# Properties predicted by machine learning for possibly hypothetical materials (not simulated directly)

Crystal & Symmetry & Theory & Remark & Result \\
\hline
MgFeGeO4 & Imma & ML-r²SCAN+U & - & vibrational contribution to the free energy at 200 K 65.7 meV atom⁻¹ \\
Sc9Ti5Fe7Sn10 & P4/mmm & ML-r2SCAN & probably metallic, and in good metals electrons carry most of the heat & theoretical minimum κ_L 0.827 W/(m K) \\
Ce2Al2Cu5Rh & P-42_1m & ML-r2SCAN & - & C12 69 GPa \\
CsVOF3 & Pbam & ML-r²SCAN+U shifted to the HSE06 gap & - & V_d 51.4 \\